Estimates, from a fitted model

# ML-estimated Debye temperature [K]; ML-estimated modulus of rigidity [GPa]; ML-estimated heat of formation [eV/at.]; ML-estimated thermal conductivity [W/(m K)]; ML-estimated volume per atom [Å³]
I4/mmm CaEr2As2 is 262, 41.3, -1.39, 10.3, 24.8
TiNi2Ge is 306, 47.6, -0.57, 9.3, 12.60
DyMnBi is 196, 32.4, -0.57, 1.99, 24.2
IrBi3 is 152, 31.5, -0.13, 2.33, 27.7
Mn2.15Ge2Ir3.75O1.25 is 267, 72, -0.62, 5.1, 13.68
V3.33Ga0.67 is 438, 68, -0.18, 10.2, 13.88
V6Ga31 is 307, 51, -0.14, 11.7, 16.92
SmNiGe3 is 309, 55, -0.62, 20.8, 18.03